According to ML-r2SCAN, glassy 91.3TiO2–8.7Ta2O5 (mol%) (remark: a learned potential made the glass) has a static dielectric constant of 29.6.